| compound | symmetry | method | E_vac − EF [eV] |
|---|---|---|---|
| orthorhombic CuSrGe(2 0 1) surface | Pnma, #62 | ML-r²SCAN | 2.89 |